amorphous La64Hf25Pt11 oxide / ML-r²SCAN+rVV10 (remark: a learned potential made the glass) / formation energy -3.51 eV/atom
melt-quenched amorphous iron-tantalum-cobalt (79 at.% Fe, 12 at.% Ta and 9 at.% Co) / ML-r²SCAN (remark: a learned potential made the glass) / formation energy 0.11 eV/atom
glassy tin-arsenic-tellurium-selenium (14 at.% Sn, 31 at.% As, 32 at.% Te and 23 at.% Se) / ML-r²SCAN+rVV10 (remark: a learned potential made the glass) / formation energy -0.03 eV/atom
glassy silver-barium-selenium (41 at.% Ag, 40 at.% Ba and 19 at.% Se) / ML-r²SCAN+rVV10 (remark: a learned potential made the glass) / formation energy -0.76 eV/atom